Surrogate-model predictions.

[ML-DFT-r2SCAN] TiPt₈ contact to GaAs(001): interfacial energy γ = 0.20 J/m²
[ML-DFT-r2SCAN] monoclinic Sr₈Mn₂FeAs₈(110) slab (C2/m): work function = 2.71 eV
[ML-r2SCAN+rVV10] monoclinic ordered K₀.₅Na₀.₅SbSe₂(010) slab (P2/c): surface energy = 0.28 J/m²
[ML-r2SCAN+rVV10] TaSe₂–ZrNCl monolayer interface: unrelaxed work of separation W_sep = 0.23 J/m²